Crystal  Space group  System  Theory  Result
barium scandium selenide Ba2Sc2Se5  P21/m, No. 11  -  ML-r²SCAN  net magnetic moment 0.00 μB per atom
Bi2CoGeO6  P21/c, No. 14  temp. 300 K  ML-r²SCAN+U  lattice thermal conductivity 1.7 W/(m K)